Surrogate-model predictions for materials that may not exist (not first-principles results).

trigonal Zr3ScAlGe3N7 [P-31m, no. 162]
functional: ML-DFT-r2SCAN
bulk modulus: 159 GPa